Estimated by a model fitted to DFT

According to ML-predicted HSE06, the Zn_Hf–Vac_O complex in HfO4Zr [No. 7] (modeled as an ordered alloy) has an E_bind for (Zn_Hf-Vac_O)^+2 formed from Zn_Hf^0 + Vac_O^+2 (positive if bound) of 1.38 eV.
At the ML-predicted HSE06 level, Te on O's site next to interstitial H in wurtzite BeO [P63mc] (remark: shallow levels aren't counted) shows a (-1/-3) thermodynamic transition level above the valence band edge of 9.38 eV.